{"compound": "amorphous C18Si82 (ρ = 2.368 g/cm³)", "method": "ML-r2SCAN+rVV10", "remark": "a learned potential made the glass", "elastic modulus (E) [GPa]": 136}